Machine-learning estimates, not calculations

Within ML-HSE06, a nearest-neighbor Hf_Ga–Ga_i pair in GaN is found to have a binding energy Eb for n-type limit, EF = Ec (positive = bound) of 0.65 eV.
C on Mg's site next to Na on Mg's site in MgO (space group Fm-3m) was studied in ML-estimated HSE06, where its binding energy Eb for n-type limit, EF = Ec (positive = bound) equals -0.56 eV.
A nearest-neighbor Al_In–Mo_In pair in c-In2O3 was studied in estimated HSE06, where its binding energy Eb for Al_In^{×} + Mo_In^{•••} → (Al_In–Mo_In)^{•••} (positive = bound) equals 0.2 eV.
A nearest-neighbor Mo_C–O_C pair in 4H-SiC was studied in ML-predicted HSE06, where its binding energy Eb for Mo_C′ + O_C^{×} → (Mo_C–O_C)′ (positive = bound) equals 1.37 eV.
Within ML-estimated HSE06, a nearest-neighbor P_O–Li_i pair in monoclinic Ga2O3 is found to have a binding energy Eb for P_O′ + Li_i^{•} → (P_O–Li_i)^{×} (positive = bound) of 0.56 eV.
S on Ge's site next to a vacancy of Si in zinc-blende SiGe (space group F-43m) (an ordered alloy) was studied in surrogate HSE06, where its binding energy Eb for S_Ge^{••} + v_Si′ → (S_Ge–v_Si)^{•} (positive = bound) equals 2.08 eV.
Within ML-HSE06, a nearest-neighbor Li_Hf–Mg_Hf pair in monoclinic HfO2 (space group P2_1/c, No. 14) is found to have a binding energy Eb for Li_Hf′′′ + Mg_Hf′′ → (Li_Hf–Mg_Hf)′′′′′ (positive = bound) of -1.08 eV.
Within ML-HSE06, a nearest-neighbor C_N–Fe_i pair in AlN is found to have a binding energy Eb for C_N^{×} + Fe_i^{•} → (C_N–Fe_i)^{•} (positive = bound) of 1.86 eV.
Within estimated HSE06, a vacancy of Zr next to interstitial N in monoclinic ZrO2 (space group P21/c) is found to have a binding energy Eb for v_Zr′′′′ + N_i′ → (v_Zr–N_i)′′′′′ (positive = bound) of 0.08 eV.
A nearest-neighbor F_Se–O_i pair in ZnSe was studied in surrogate HSE06, where its binding energy Eb for F_Se^{•} + O_i^{×} → (F_Se–O_i)^{•} (positive = bound) equals 0.64 eV.
Within estimated HSE06, a nearest-neighbor Si_In–Li_i pair in InP is found to have a binding energy Eb for Si_In^{•} + Li_i^{•} → (Si_In–Li_i)^{••} (positive = bound) of -0.4 eV.
C on As's site next to Y on Ga's site in zinc-blende GaAs (space group F-43m) was studied in ML-HSE06, where its binding energy Eb for EF = Ev + Eg/2 (positive = bound) equals 0.31 eV.
Within ML-estimated HSE06, a nearest-neighbor Mg_La–Ti_Al pair in rhombohedral LaAlO3 is found to have a binding energy Eb for Mg_La^{×} + Ti_Al^{•} → (Mg_La–Ti_Al)^{•} (positive = bound) of 0.2 eV.
A nearest-neighbor Ti_Zr–H_i pair in monoclinic HfZrO4 (space group Pc, No. 7) (atomically ordered alloy) was studied in surrogate HSE06, where its binding energy Eb for neutral defects (positive = bound) equals 1.95 eV.
Within ML-estimated HSE06, a nearest-neighbor As_Si–Pd_Si pair in Si is found to have a binding energy Eb for As_Si^{•} + Pd_Si′ + e⁻ → (As_Si–Pd_Si)′ (positive = bound) of 0.89 eV.
C on O's site next to Fe on Si's site in alpha-quartz SiO2 (space group P3221) was studied in estimated HSE06, where its binding energy Eb for EF = Ev + Eg/2 (positive = bound) equals 0.93 eV.
Fe on Al's site next to interstitial K in theta-Al2O3 (space group C2/m) was studied in ML-HSE06, where its binding energy Eb for neutral defects (positive = bound) equals 3.56 eV.
Within ML-predicted HSE06, a nearest-neighbor Ba_Zn–v_Zn pair in monoclinic InGaZnO4 (space group P2/m, No. 10) (atomically ordered alloy) is found to have a binding energy Eb for Ba_Zn^{×} + v_Zn′′ → (Ba_Zn–v_Zn)′′ (positive = bound) of 0.64 eV.
A nearest-neighbor Fe_In–P_In pair in CuAu-I ordered InGaAs2 (atomically ordered alloy) was studied in surrogate HSE06, where its binding energy Eb for n-type limit, EF = Ec (positive = bound) equals 0.4 eV.
A nearest-neighbor Co_C–S_C pair in cubic diamond (C) was studied in ML-estimated HSE06, where its binding energy Eb for neutral defects (positive = bound) equals 3.22 eV.
Within surrogate HSE06, Si on B's site next to interstitial Mn in h-BN (space group P63/mmc) is found to have a binding energy Eb for neutral defects (positive = bound) of 2.22 eV.
A nearest-neighbor Sn_Ge–F_i pair in Ge was studied in ML-HSE06, where its binding energy Eb for Sn_Ge^{×} + F_i^{•} → (Sn_Ge–F_i)^{•} (positive = bound) equals -0.02 eV.
A nearest-neighbor C_O–Cu_i pair in anatase TiO2 (space group I4_1/amd, No. 141) was studied in ML-predicted HSE06, where its binding energy Eb for n-type limit, EF = Ec (positive = bound) equals 0.92 eV.
Within ML-predicted HSE06, a nearest-neighbor Zn_Sn–Cl_i pair in rutile SnO2 is found to have a binding energy Eb for neutral defects (positive = bound) of 3.69 eV.